Estimates, from a fitted model

Each compound, then its ML-estimated mean atomic volume [Å³]
Cs2HgS2, 37.2
RbFe1.88Te3Pt0.12, 30.2
Al2Ca3K2F14, 13.97
InH12Se2Br3C6, 14.12
TbN3O8, 13.02
Ag3B6BrO10, 11.34
Sn13Ce3Se4 (#223), 26.7
P2Mo3O14, 12.84
Ga2Zr5Sb6, 22.3
Ba2In1.7Y0.3O5 (#46), 17.04
Bi2Cu2SmS2O4, 16.17
CsH6C6NO4, 11.55
RbAsH4F2, 14.37
LiNi0.25Cu0.75BO3, 9.57
VNaK2O4, 16.27
H6WSeCl3OF2, 14.80
BaH4AsBrO5 (Pbca), 13.66
MoMn2Ba2Si3O15, 13.50
O26H31Si, 8.58
AuSc2 (#62), 20.9
HgK2S2O, 25.7
In3NaP2Se2, 27.1
MgAl2Te4, 31.3
OsHo2NaO6, 12.26
Rb2MgH4Cr2O10, 13.35
BaMn3S3O12, 13.10
MgGe4Co, 16.72
GaAgP4O12, 13.27
Au3RuLi3Br15, 27.9
CHK, 17.54
Sr2GeTeO7, 12.73
ZnBe2N2 (#164), 8.22